Approximate values from a learned model (not simulated directly).

Q: What does ML-r²SCAN+rVV10 give for amorphous Si17Ge15S36Se32 (remark: a learned potential made the glass)?
A: The dens. is 2.90 g cm⁻³.

Q: What does ML-r²SCAN+rVV10 give for non-crystalline Sc31.6B11.1O43.5N13.7 (remark: a learned potential made the glass)?
A: The dens. is 3.48 g cm⁻³.

Q: What does ML-r²SCAN+rVV10 give for amorphous Si40K25Na20Ge15 oxide (remark: a learned potential made the glass)?
A: The dens. is 2.65 g cm⁻³.

Q: What does ML-r2SCAN give for amorphous iron-strontium-boron (67 at.% Fe, 14 at.% Sr and 19 at.% B) (remark: a learned potential made the glass)?
A: The dens. is 5.92 g cm⁻³.

Q: What does ML-r2SCAN give for amorphous iron-copper-antimony (85 at.% Fe, 9 at.% Cu and 6 at.% Sb) (remark: a learned potential made the glass)?
A: The dens. is 7.79 g cm⁻³.

Task: estimate the ML-r²SCAN+rVV10 result for non-crystalline silicon-arsenic-tellurium (50 at.% Si, 32 at.% As and 18 at.% Te) (remark: a learned potential made the glass).
Answer: dens. 3.88 g cm⁻³

Task: estimate the ML-r²SCAN+rVV10 result for non-crystalline Ti24.2Ba13.6O62.1 (remark: a learned potential made the glass).
Answer: dens. 4.50 g cm⁻³

Q: What does ML-r²SCAN+rVV10 give for non-crystalline Si24.8Ca6.9Al4.7O63.6 (remark: a learned potential made the glass)?
A: The dens. is 2.51 g cm⁻³.